Surrogate-model predictions for possibly hypothetical materials (not first-principles results):

With ML-DFT (r2SCAN), we obtain for cubic Ca2TiGeO6 in Fm-3m, cubic a shear modulus of 125 GPa.
With ML-DFT (r2SCAN), we obtain for glassy gallium-iron-boron (71 at.% Ga, 15 at.% Fe and 14 at.% B) (remark: a learned potential made the glass) a formation energy of 0.16 eV/atom.
With ML-DFT (r2SCAN), we obtain for a dilute Al solute in Ca in Im-3m an impurity solution energy relative to its pure element of 0.03 eV.
With ML-DFT (r2SCAN), we obtain for YAl3Zn2 in P-3m1 a shear modulus of 47.4 GPa.
Calculations on Ir(001) on BN(0001) (layered boron nitride type) with ML-r2SCAN+rVV10 with HSE06 band edges yield an electron barrier height of 4.08 eV.
Calculations on a neutral N vacancy in La10Al2N5 in P4/mmm (N-rich) with ML-DFT-LDA yield a formation energy E_f of 3.41 eV.
With ML-DFT (r2SCAN), we obtain for the (011) facet of orthorhombic HfO2 in Pbca, orthorhombic a surface energy of 1.61 J m-2.
Calculations on amorphous Nb41Al34Sc13Hf12 oxide with ML-r2SCAN+rVV10 (remark: a learned potential made the glass) yield a formation energy of -3.19 eV/atom.
Calculations on orthorhombic LaTa4Ge2 in Cmmm, orthorhombic with ML-DFT (r2SCAN) yield a plasma energy of 3.84 eV.
With ML-hybrid DFT (HSE06), we obtain for a Mn substitutional on Al in orthorhombic SrAl2S4 in Fddd, orthorhombic (remark: further charges may be stable) a transition level ε(0/-) measured from the VBM of 1.35 eV.
Calculations on germanium-arsenic-phosphorus-selenium glass (17 at.% Ge, 36 at.% As, 15 at.% P and 32 at.% Se) with ML-r2SCAN with HSE06's shift (remark: a learned potential made the glass; this method failed a lab check) yield an estimated Tauc bandgap E_g of 1.07 eV.
With ML-DFT (r2SCAN), we obtain for tetragonal MgZn3Cu4Pb8O24 in P4mm, tetragonal a shear modulus of 47.5 GPa.
Calculations on tetragonal HgCdPCl in I-4m2, tetragonal with ML-r2SCAN+rVV10 yield a hole effective mass of 0.73 mₑ.
Calculations on the interface of In0.3125Ga0.6875As0.5625Sb0.4375 with GaP1−xSbx (x = 0.5625) on a (001) InP substrate with ML-HSE06 + spin-orbit coupling (remark: this method failed a lab check) yield a VBO (In0.3125Ga0.6875As0.5625Sb0.4375 relative to GaP0.4375Sb0.5625) of 0.12 eV.
Calculations on monoclinic CaGa2O4 with ML-hybrid DFT (HSE06) yield an estimated band gap of 4.86 eV.
Calculations on monoclinic CaRuGe2 in P2_1/m, monoclinic with ML-DFT (r2SCAN) yield a plasma energy of 3.63 eV.